Estimates for ideal, clean interfaces

Ir(001) deposited on HfGeO4(112) | ML-r2SCAN+rVV10 (remark: this method failed a lab check: a work of adhesion's change between two substrates) | ideal work of separation (W_sep) 2.13 J/m²
I41/amd Mo2N(100) on P4/mmm MnAl(201) | ML-r2SCAN+rVV10 | separation work 3.09 J/m²
Rh2P(100) (Fm-3m) on a CaSnO3(010) (Pnma) substrate | ML-r2SCAN+rVV10 (remark: this method failed a lab check: work of separation) | separation work 2.62 J/m²
Cmc21 MoP2(010) on Fm-3m Ni(111) | ML-r2SCAN+rVV10 | separation work 3.01 J/m²
Hf(0001) (P6_3/mmc) on a Ni2B(211) (I4/mcm) substrate | ML-r2SCAN+rVV10 | separation work 5.1 J/m²
I4/m Hf5Te4(110) on P4/mmm PdHg(101) | ML-r2SCAN+rVV10 | separation work 1.43 J/m²
F-43m GaAs(110) on R-3c AlF3(11-20) | ML-r2SCAN+rVV10 | separation work 0.52 J/m²
NbGa3(101) (I4/mmm) on an Ir4Si5(100) (P2_1/m) substrate | ML-r2SCAN+rVV10 | separation work 3.02 J/m²
P63/mmc Tm(0001) on Fm-3m Rb2PtCl6(111) | ML-r2SCAN+rVV10 (remark: this method failed a lab check: work of separation) | separation work 2.27 J/m²
Ge2As2Te5(0001) (P-3m1) on a CaZn2P2(0001) (P-3m1) substrate | ML-r2SCAN+rVV10 | separation work 0.5 J/m²
Pd7Se4(100) (P2_12_12) on a GeAsSe(001) (Pnna) substrate | ML-r2SCAN+rVV10 (remark: this method failed a lab check: work of separation) | separation work 0.97 J/m²
NdHg(110) (Pm-3m) on a LaGa2(0001) (P6/mmm) substrate | ML-r2SCAN+rVV10 | separation work 2.09 J/m²
RbLaS2(10-11) (R-3m) on a RbHoSe2(10-11) (R-3m) substrate | ML-r2SCAN+rVV10 | separation work 1 J/m²
Fm-3m Al(111) on Pm-3n V3Ge(100) | ML-r2SCAN+rVV10 | separation work 3.33 J/m²
Cr(110) deposited on MoN(10−10) | ML-r2SCAN+rVV10 (remark: this method has passed no lab check, and failed one on pairs that react) | ideal work of separation (W_sep) 3.85 J/m²
NiO(100) (Fm-3m) on a GeTe(11-20) (R3m) substrate | ML-r2SCAN+rVV10 | separation work 0.82 J/m²
Tb2O2Te(101) (I4/mmm) on a SnTe(111) (Fm-3m) substrate | ML-r2SCAN+rVV10 | separation work 0.6 J/m²
In(001) (I4/mmm) on a ZrRu(111) (Pm-3m) substrate | ML-r2SCAN+rVV10 | separation work 3.5 J/m²
SmSF(001) (P4/nmm) on a BaAgP(10-10) (P6_3/mmc) substrate | ML-r2SCAN+rVV10 | separation work 0.6 J/m²
RuAl(100) (Pm-3m) on a FeAl3Si2(100) (Pbcn) substrate | ML-r2SCAN+rVV10 | separation work 5.69 J/m²
Ca2Si(001) (Pnma) on a SiO2(100) (I-42d) substrate | ML-r2SCAN+rVV10 | separation work 3.13 J/m²
ScBO3(10-11) (R-3c) on a ZnSnF6(01-12) (R-3) substrate | ML-r2SCAN+rVV10 | separation work 0.73 J/m²
ZrGe(001) (Pnma) on a SrTl(100) (Pm-3m) substrate | ML-r2SCAN+rVV10 | separation work 1.52 J/m²
Ni3S2(10-11) (R32) on a Hf3Al3C5(0001) (P6_3/mmc) substrate | ML-r2SCAN+rVV10 | separation work 2.49 J/m²